Surrogate-model predictions

ML-estimated HSE06 gives Te at a site normally held by O as a nearest neighbour of one Ni atom in an interstitial position in monoclinic HfO2 a fixed-charge binding energy (q = +6) of -1.06 eV.